Estimated by a model fitted to DFT

compound & space group & case & method & migration barrier [eV] \\
\hline
HfO2 & Pca21 & Si migration by the vacancy mechanism, polar orthorhombic, on O's site, paired with a vacancy of O, charge +2 & ML-predicted r2SCAN & 1.78 \\